Machine-learning estimates, not calculations

The nearest-neighbour pair of Sr on the Si sublattice and substitutional Be on the Si site in α-quartz SiO2 (P3221) was studied in ML-HSE06, where its energy released by the reaction Be_Si(-1) + Sr_Si(-1) → Be_Si–Sr_Si(-2) equals 1.55 eV.

W at a Hf site beside a Cu atom occupying a Hf site in HfZrO4 (Pc) (an ordered alloy) was studied in ML-HSE06, where its fixed-charge binding energy (q = -5) equals -0.42 eV.

Substitutional Cl on the O sublattice beside Cl in place of one O atom in hexagonal La2O3 was studied in surrogate HSE06, where its complex binding energy, Cl_O(+1) + Cl_O(+3) → Cl_O–Cl_O(+4) equals 0.15 eV.

Within ML-HSE06, the nearest-neighbour pair of the H_i defect and a single Se atom replacing Si in silicon is found to have a defect-pair binding energy for Se_Si(0) + H_i(+1) → Se_Si–H_i(+1) of 1.77 eV.

Within ML-estimated HSE06, the Cr_Si-Zr_Si complex in zinc-blende SiGe (F-43m) (an ordered alloy) is found to have a binding energy associated with Cr_Si(-1) + Zr_Si(0) → Cr_Si–Zr_Si(-1) of 0.13 eV.

A nearest-neighbor pair of S at a N site and Nb on the Si site in β-Si3N4 was studied in ML-estimated HSE06, where its fixed-charge binding energy (q = +2) equals -0.42 eV.

Within estimated HSE06, substitutional P on the Mo site in the first coordination shell of N at a site normally held by S in 2H-MoS2 (P63/mmc) is found to have a binding energy (positive if they attract) (Fermi level at the valence band's top) of 0.43 eV.

The V_N-Cu_i pair in orthorhombic Si2N2O was studied in ML-predicted HSE06, where its fixed-charge binding energy (q = 0) equals 3.06 eV.

Within surrogate HSE06, a nearest-neighbor pair of zinc on the yttrium site and substitutional beryllium on the yttrium sublattice in bixbyite Y2O3 is found to have a binding energy, neutral complex from neutral partners of 1.08 eV.

Mo on In's site next to a vacancy of In in zinc-blende InP was studied in ML-predicted HSE06, where its complex binding energy with E_F at the valence band's top equals 0.57 eV.

Within estimated HSE06, a complex of the C_O substitutional defect and the F_O substitutional defect at nearest-neighbour separation in rutile SnO2 (P42/mnm) is found to have a binding energy evaluated at the valence band's top of -1.66 eV.

The Se_C-H_i complex in zinc-blende SiC was studied in ML-predicted HSE06, where its reaction energy gain for Se_C(+2) + H_i(+1) → Se_C–H_i(+3) equals -0.84 eV.

Zirconium replacing an aluminum atom paired with interstitial aluminum in wurtzite AlN was studied in ML-estimated HSE06, where its binding energy, neutral complex from neutral partners equals 2.24 eV.

Cl on O's site next to a vacancy of In in bixbyite In2O3 (Ia-3) was studied in ML-estimated HSE06, where its binding energy (positive if they attract) (Fermi level at the conduction band's bottom) equals 2.31 eV.

Within estimated HSE06, interstitial cobalt next to a nitrogen interstitial in In0.5Ga0.5As, with In and Ga in alternate (001) planes (the real alloy is mostly random) is found to have a pair binding energy (Co_i(+1) + N_i(-1) → Co_i–N_i(0)) of 0.96 eV.

Within ML-HSE06, a complex of the Y-on-Ga substitution and S occupying one N site at nearest-neighbour separation in wurtzite GaN is found to have a reaction energy gain for S_N(+1) + Y_Ga(0) → S_N–Y_Ga(+1) of -0.15 eV.

I occupying one O site directly beside F on the O sublattice in polar orthorhombic HfO2 (Pca21) was studied in estimated HSE06, where its charge-conserving binding energy for F_O(+1) + I_O(+1) → F_O–I_O(+2) equals 0.14 eV.

Within surrogate HSE06, the Ga_F substitutional defect directly beside Sc at a site normally held by Ca in cubic CaF2 is found to have a binding energy (positive if they attract) (Ga_F(0) + Sc_Ca(+1) → Ga_F–Sc_Ca(+1)) of 1.02 eV.

A N interstitial beside a Cr interstitial in zinc-blende CdTe was studied in surrogate HSE06, where its neutral complex dissociation energy equals 1.25 eV.

Within ML-HSE06, a single K atom replacing Zr as a nearest neighbour of Ga occupying one Zr site in monoclinic ZrO2 (P21/c) is found to have a binding energy (attraction positive) for Ga_Zr(-1) + K_Zr(-3) → Ga_Zr–K_Zr(-4) of 0.19 eV.

Within ML-estimated HSE06, Cd on W's site next to Sn on W's site in 2H-WS2 (P63/mmc) is found to have an association energy for Cd_W(-1) + Sn_W(-1) → Cd_W–Sn_W(-2) of 0.13 eV.

Within ML-HSE06, Ca occupying one Ga site in the first coordination shell of Nb occupying one Ga site in cubic GaSb is found to have a binding energy of the pair in charge state -1 of 0.02 eV.

Within surrogate HSE06, one C atom in place of a host Al atom immediately neighbouring Li at a site normally held by Al in α-Al2O3 is found to have a binding energy (positive if they attract) (C_Al(+2) + Li_Al(+1) → C_Al–Li_Al(+3)) of 0.92 eV.

A complex of an interstitial O atom and an extra C atom between lattice sites at nearest-neighbour separation in zinc-blende GaP was studied in estimated HSE06, where its binding energy (Fermi level at mid-gap) equals 1.04 eV.